Values estimated by a neural network for materials that may not exist (not calculations):

ML-r2SCAN+U predicts that Ba₃V₃ZnSbO₁₄ [C2/m] (at 300 K) has an isotopically pure lattice thermal conductivity of 1.34 W/(m K). ML-r2SCAN with HSE06 band edges predicts that MoNi4 on Ge(110) (remark: this method failed a lab check) has an electron barrier of 0.57 eV. ML-DFT-HSE06 predicts that Se on the Zn site in ordered Zn₀.₂₅Cd₀.₇₅Se [P-43m] (remark: further charges may be stable) has a transition level above valence band (+1/0) of 0.50 eV. ML-r2SCAN+rVV10 predicts that K₃Sb (0001)/4H SiC (0001)A (remark: this method failed a lab check) has a work of separation of 1.25 J/m². ML-DFT-r2SCAN predicts that the Ti_Ta–Ta_Ti double antisite in Ti₂TaN₂ [P4/nmm] (charge: 0) has an energy to exchange two nearby atoms of -0.10 eV. ML-DFT-r2SCAN predicts that amorphous SiO2/HfO2 with an oxide layer of 50% Lu and 50% Be (remark: a learned potential made the glass; this method failed a lab check; the HfO2 is largely crystalline) has a threshold shift of -0.139 V. ML-HSE06, on the structure from r2SCANh predicts that LaDyAl₂O₆ [R32] has an electronic permittivity in HSE06 of 3.95. ML-r2SCAN with HSE06 band edges gives O-terminated diamond (100) covered by Hf₂Pd (remark: this method failed a lab check) an electron barrier of 2.92 eV.